* ordered BaIn₀.₅Ga₀.₅CuP₂ (C2/m): ML-r2SCAN with spin–orbit coupling conduction spin splitting coefficient α 0.0000 eV Å
* Sr₂B₄Se₁₃ (R-3m): ML-r2SCAN with spin–orbit coupling conduction spin splitting coefficient α 0.0000 eV Å
* N₁₄H₁₀O₆Pu (P2): ML-r2SCAN with spin–orbit coupling conduction spin splitting coefficient α 0.0796 eV Å
* Ga3SI3O2 (Cc): ML-r2SCAN with spin–orbit coupling conduction spin splitting coefficient α 0.2530 eV Å